AuSnS₂ (#87) / ML-r²SCAN / ωp: 3.2 eV
ordered Mg₀.₇₅Zn₀.₂₅Sc₂Se₄ (#160), Sc vacancy / ML-HSE06 (remark: further charges may be stable) / trap level Et − Ev (0/-1): 0.6 eV